AgMg2GaO4 (I-42m); ML-HSE06; high-frequency dielectric constant: 3.35